Estimates, from a fitted model

Columns: ML-estimated relative permittivity; ML-estimated formation enthalpy [eV/atom]; ML-estimated band-gap energy [electron-volts]
Ca2FeSi2O7 | 10.6 -3.05 3.9
Nd2B6PbO13 | 13.7 -2.86 4.5
B2RuS5 | 8.9 -0.55 1.5
Cu2NdNbO6 [C2/m] | 20.7 -2.32 2.1
CuTiH12N2O6 | 7.8 -1.04 3.0
NZnTiO4 | 13.9 -1.89 2.9
TiCdS3 | 42.2 -1.14 1.1
Sc4Si3O12 | 9.9 -3.59 6.6
Ba2SrTeO6 [R-3] | 15.5 -2.66 4.1
KPH2O3 [P2_1/c] | 5.1 -1.80 7.8
Ca4La0.9Pr0.1Dy3O10 | 20.4 -3.59 5.4
K0.19Na0.81Br | 5.9 -1.90 6.8
CaMg(IrO3)2 | 14.5 -1.85 0.30
Pb2SiH2O5 | 18.6 -1.70 3.9
SrSm0.08Lu1.92O4 | 18.8 -3.66 5.3
CoSi3Au4O13 | 6.3 -1.50 2.5
CaPr4Ti4O15 | 60 -3.58 3.6
CaZn(ZrO3)2 | 24.2 -3.31 4.9
P2RuBr9 | 5.1 -0.49 2.1
Ba3Nb2Te2O12 | 19.6 -2.59 3.6
Bi0.6Y0.4PSe4 | 20.2 -0.48 1.2
Na2MgGe [P63/mmc] | 20.2 -0.28 0.62
La3Gd15Zr5O37 | 23.3 -3.83 5.1
LiVCdO4 [Cmcm] | 9.9 -2.18 3.2